formula & symmetry & case & method & result \\
\hline
Fr$_2$NpBr$_6$ & P$\bar{6}$2m & at a temperature of 300 K & ML-r2SCAN+U & isotopically pure κ$_{ph}$ 0.38 W/(m·K) \\
K4As3NbO12 & R3 & - & ML-DFT (r2SCAN) & r2SCAN-BTE orientationally averaged lattice thermal conductivity at room temperature in the isotopically pure limit 0.76 W/(m·K) \\
CdAlSbSe & Pmn2$_1$ & temperature: 300 & ML-DFT (r2SCAN) & r2SCAN-BTE orientationally averaged lattice thermal conductivity at room temperature in the isotopically pure limit 6.7 W/(m·K) \\
Y$_2$Bi$_6$TeSe$_3$O$_8$ & P$\bar{3}$m1 & at a temperature of 300 K & ML-DFT (r2SCAN) & isotopically pure κ$_{ph}$ 2.10 W/(m·K) \\
Ba2Cu2Se2S & C2/m & - & ML-r2SCAN+rVV10 & r2SCAN-BTE orientationally averaged lattice thermal conductivity at room temperature in the isotopically pure limit 1.14 W/(m·K) \\
ZnPdSe$_2$ & R32 & at a temperature of 300 K & ML-DFT (r2SCAN) & isotopically pure κ$_{ph}$ 3.7 W/(m·K) \\
magnesium ditelluride & Pa$\bar{3}$ & - & ML-DFT (r2SCAN) & r2SCAN-BTE orientationally averaged lattice thermal conductivity at room temperature in the isotopically pure limit 4.4 W/(m·K) \\
Be$_2$NiS$_3$ & P$\bar{4}$m2 & - & ML-DFT (r2SCAN) & r2SCAN-BTE orientationally averaged lattice thermal conductivity at room temperature in the isotopically pure limit 55 W/(m·K) \\
LiMgSb & F$\bar{4}$3m & at a temperature of 300 K & ML-DFT (r2SCAN) & isotopically pure κ$_{ph}$ 10.6 W/(m·K) \\
Ba$_2$CdCo$_3$S$_6$ & Imm2 & at a temperature of 300 K & ML-DFT (r2SCAN) & isotopically pure κ$_{ph}$ 1.38 W/(m·K) \\
SnPb$_4$S$_5$ & I4/m & temperature: 300 & ML-r2SCAN+rVV10 & r2SCAN-BTE orientationally averaged lattice thermal conductivity at room temperature in the isotopically pure limit 1.27 W/(m·K) \\
LaBi$_3$Te$_6$ & P2$_1$/m & - & ML-r2SCAN+rVV10 & r2SCAN-BTE orientationally averaged lattice thermal conductivity at room temperature in the isotopically pure limit 0.81 W/(m·K) \\
AgZnScTe$_3$ & P2$_1$ & - & ML-r2SCAN+rVV10 & r2SCAN-BTE orientationally averaged lattice thermal conductivity at room temperature in the isotopically pure limit 1.10 W/(m·K) \\
CuInGeS$_4$ & I$\bar{4}$ & at a temperature of 300 K & ML-DFT (r2SCAN) & isotopically pure κ$_{ph}$ 7.5 W/(m·K) \\
Ca2AuP & C2 & temperature: 300 & ML-DFT (r2SCAN) & r2SCAN-BTE orientationally averaged lattice thermal conductivity at room temperature in the isotopically pure limit 1.75 W/(m·K) \\
AgBa$_2$AlS$_4$ & P2$_1$/m & at a temperature of 300 K & ML-r2SCAN+rVV10 & isotopically pure κ$_{ph}$ 0.71 W/(m·K) \\